Tl₃AgMo₂O₈ (P3̄m1, No. 164)
functional: ML-r2SCAN
θ_D (from mean phonon frequency): 525 K

O₂Au₄InSn (R3̄m, No. 166)
functional: ML-r2SCAN
interband ε_2 at 3 eV: 9.8